Machine-learning estimates, not calculations

At the estimated HSE06 level, the Cd-Mg pair (Cd_Hf–Mg_Hf) in hafnium(IV) oxide (space group Pca2_1, no. 29) shows a pair binding energy (Fermi energy at the conduction band edge, positive = bound) of -0.53 eV.